Compound & Space group & Case & Method & Formation energy of a pair of neighbouring anti-site defects [eV] \\
\hline
tetragonal TbCoSi$_{3}$ & I4mm, no. 107 & interchange of one Tb atom and one Si atom, charge: 0 & ML-DFT-r2SCAN & 4.06 \\
tetragonal Sc$_{2}$Ti$_{2}$GeAu & P4mm, no. 99 & interchange of one Ge atom and one Au atom, charge: 0 & ML-DFT-r2SCAN & 0.31 \\
tetragonal Ca$_{7}$Cu$_{12}$Ni$_{7}$Te$_{21}$S$_{4}$ & P4/nmm, no. 129 & interchange of one Ca atom and one Cu atom, charge: 0 & ML-DFT-r2SCAN & 1.67 \\
orthorhombic Co$_{2}$B$_{7}$ & Pbam, no. 55 & interchange of one B atom and one Co atom, charge: 0 & ML-DFT-r2SCAN & 3.01 \\
aluminate sodalite Ca$_{4}$Al$_{6}$O$_{12}$S & - & interchange of one Al atom and one Ca atom, charge: 0 & ML-DFT-r2SCAN & 3.63 \\
tetragonal Y$_{7}$Al$_{9}$Co$_{17}$Si$_{15}$ & I4/mmm, no. 139 & interchange of one Co atom and one Si atom, charge: 0 & ML-DFT-r2SCAN & 1.57 \\
tetragonal Cr$_{3}$W$_{2}$O$_{15}$ & I$\bar{4}$, no. 82 & interchange of one Cr atom and one W atom, charge: 0 & ML-DFT-r2SCAN & 1.04 \\
tetragonal Dy$_{2}$CaAg$_{2}$ & P4/mbm, no. 127 & interchange of one Dy atom and one Ca atom, charge: 0 & ML-DFT-r2SCAN & 0.21 \\
monoclinic Nb$_{4}$MnRu$_{5}$ & C2/m, no. 12 & interchange of one Ru atom and one Nb atom, charge: 0 & ML-DFT-r2SCAN & 0.57 \\
orthorhombic CuAg$_{2}$Pt$_{2}$Pb$_{2}$F$_{14}$ & Pbcn, no. 60 & interchange of one Pt atom and one Pb atom, charge: 0 & ML-DFT-r2SCAN & 2.26 \\
ZnAl2Se4 & I-42m & Zn and Al on each other's sites, charge: 0 & ML-r2SCAN+rVV10 & 0.59 \\
tetragonal BiVSe$_{4}$ & I4$_{1}$/a, no. 88 & interchange of one Bi atom and one V atom, charge: 0 & ML-DFT-r2SCAN & 1.62 \\
Sr3Ga4O9 & Cmm2 & Sr and Ga on each other's sites, charge: 0 & ML-DFT-r2SCAN & 2.83 \\
orthorhombic Sc$_{7}$C$_{2}$Bi$_{3}$ & Cmmm, no. 65 & interchange of one Sc atom and one Bi atom, charge: 0 & ML-DFT-r2SCAN & 3.83 \\
cubic ordered CdSe$_{0.75}$Te$_{0.25}$ & P$\bar{4}$3m, no. 215 & interchange of one Te atom and one Se atom, charge: 0 & ML-DFT-r2SCAN & 0.07 \\
rhombohedral ordered PbSe$_{0.5}$S$_{0.5}$ & R$\bar{3}$m, no. 166 & interchange of one Pb atom and one S atom, charge: 0 & ML-r2SCAN+rVV10 & 3.26 \\
tetragonal MnPdRh$_{2}$ & P4/mmm, no. 123 & interchange of one Pd atom and one Mn atom, charge: 0 & ML-DFT-r2SCAN & 0.04 \\
orthorhombic CaAu & Cmcm, no. 63 & interchange of one Ca atom and one Au atom, charge: 0 & ML-DFT-r2SCAN & 2.71 \\
tetragonal Al$_{2}$TeSe$_{2}$ & I4$_{1}$md, no. 109 & interchange of one Al atom and one Te atom, charge: 0 & ML-r2SCAN+rVV10 & 5.39 \\
trigonal HfAl$_{4}$N$_{4}$ & P$\bar{3}$m1, no. 164 & interchange of one Al atom and one Hf atom, charge: 0 & ML-DFT-r2SCAN & 2.06 \\
monoclinic LaRh$_{3}$S$_{6}$ & P2$_{1}$/m, no. 11 & interchange of one Rh atom and one La atom, charge: 0 & ML-DFT-r2SCAN & 3.74 \\
rhombohedral ZrAl$_{5}$VIr$_{5}$C$_{12}$ & R3m, no. 160 & interchange of one Al atom and one V atom, charge: 0 & ML-DFT-r2SCAN & 0.01 \\
cubic Mn$_{2}$RuSi & F$\bar{4}$3m, no. 216 & interchange of one Mn atom and one Ru atom, charge: 0 & ML-DFT-r2SCAN & -0.21 \\
Ca3Al2N4 & C2/c & Ca and Al on each other's sites, charge: 0 & ML-DFT-r2SCAN & 3.81 \\
anti-Ruddlesden–Popper Ca$_{4}$Bi$_{2}$O & - & interchange of one Bi atom and one Ca atom, charge: 0 & ML-r2SCAN+rVV10 & 7.30 \\
monoclinic Ba$_{5}$Zn$_{4}$ & C2/m, no. 12 & interchange of one Ba atom and one Zn atom, charge: 0 & ML-DFT-r2SCAN & 1.52 \\
PrCoZn & P-62m & Co and Zn on each other's sites, charge: 0 & ML-DFT-r2SCAN & 0.29 \\
La5Co & Cmmm & Co and La on each other's sites, charge: 0 & ML-DFT-r2SCAN & 2.36 \\
hexagonal Rb$_{2}$TeSe$_{3}$S & P$\bar{6}$m2, no. 187 & interchange of one Te atom and one Rb atom, charge: 0 & ML-DFT-r2SCAN & 1.87 \\
monoclinic Ru$_{3}$Pd$_{8}$ & C2/m, no. 12 & interchange of one Ru atom and one Pd atom, charge: 0 & ML-DFT-r2SCAN & -0.03 \\
rhombohedral Sc$_{8}$C$_{3}$N$_{4}$ & R$\bar{3}$m, no. 166 & interchange of one C atom and one N atom, charge: 0 & ML-DFT-r2SCAN & -0.35 \\
SrSn2 & Fd-3m & Sn and Sr on each other's sites, charge: 0 & ML-DFT-r2SCAN & 1.80 \\